Estimates, from a fitted model

Properties of ZnPaH4CO4
ML-estimated atomic volume Ω: 11.3 Å³
NaSrUNb3O12 displays an ML-estimated heat of formation of -3.0 eV/atom.